Machine-learning estimates, not calculations

I-42d ZnSnSb<sub>2</sub> (110)/Pnnm PtO<sub>2</sub> (100) junction
functional: ML-predicted r2SCAN+rVV10
work of separation (WoS): 2.27 J/m2

P63/mmc Hf3Al3C5(0001) on P42/m La2Pd2O5(110)
functional: ML-predicted r2SCAN+rVV10
remark: this method failed a lab check: work of separation
work of separation (WoS): 2.94 J/m2